Estimated by a model fitted to DFT

The Se_N-V_N pair in the +2 charge state in Si3N4 (β-phase) was studied in ML-predicted r2SCAN, where its rate-limiting migration barrier equals 4.97 eV.
S on O's site next to interstitial F in α-quartz SiO2 [P3221] was studied in surrogate HSE06, where its neutral complex dissociation energy equals 1.96 eV.
Within estimated HSE06, a single Cu atom replacing Ga paired with a single H interstitial at nearest-neighbour distance in β-Ga2O3 [C2/m] is found to have a binding energy (positive if they attract) (between neutral defects) of 3.44 eV.
Interstitial Mo atoms with charge +3 in ZrO2 [P42/nmc] (tetragonal) was studied in surrogate r2SCAN, where its diffusion barrier equals 2 eV.
Within ML-estimated HSE06, Te on N's site next to Zr on Al's site in wurtzite AlN [P63mc] (remark: shallow levels aren't counted) is found to have a transition level above valence band (+1/0) of 4.26 eV.
Within ML-estimated HSE06, Ga on Si's site next to Pd on Si's site in diamond cubic Si [Fd-3m] is found to have a binding energy when E_F lies at mid-gap of 0.59 eV.
The S_C-Na_i pair in cubic diamond (C) was studied in estimated HSE06, where its binding energy associated with S_C(-1) + Na_i(+1) + e⁻ → S_C–Na_i(-1) equals 3.01 eV.
Within surrogate HSE06, an extra, interstitial Li atom paired with interstitial Li in wurtzite GaN [P63mc] is found to have a binding energy for E_F pinned at mid-gap of -0.29 eV.
Interstitial Hf diffusion in LiTaO3 [R3c] (rhombohedral, charge +2) was studied in ML-estimated HSE06, where its rate-limiting migration barrier equals 2.03 eV.
Within ML-HSE06, Li migration by the interstitial mechanism in ZnS [F-43m] (zinc-blende, charge +1) is found to have a kinetic barrier to long-range diffusion of 0.59 eV.
The As_Hf substitutional defect and the Sc_Si substitutional defect on neighbouring sites in HfSiO4 [I41/amd] was studied in ML-estimated HSE06 (remark: shallow levels aren't counted), where its transition level above valence band (-2/-4) equals 6.18 eV.
Within estimated HSE06, Zr substituting for Al beside a Mn_Al substitution in alpha-Al2O3 [R-3c] is found to have a neutral complex dissociation energy of 3.55 eV.
Within ML-predicted HSE06, an interstitial K atom as a nearest neighbour of the Si-on-Hf substitution in monoclinic HfO2 is found to have a binding energy (Fermi level at the host's own trapped hole's level) of 0.31 eV.
The nearest-neighbour configuration of the Ni interstitial and the In_Ge substitutional defect in rutile GeO2 was studied in ML-estimated HSE06, where its pair binding energy for a Fermi level at the valence band's top equals 0.67 eV.
Within ML-predicted HSE06, the 1NN complex of one Cr atom in an interstitial position with one H atom in an interstitial position in cubic BN is found to have a binding energy with pair and constituents neutral of 3.04 eV.
The Mg_In-F_i complex in zinc-blende InP [F-43m] was studied in surrogate HSE06, where its equilibrium binding energy at the valence band's top equals 0.81 eV.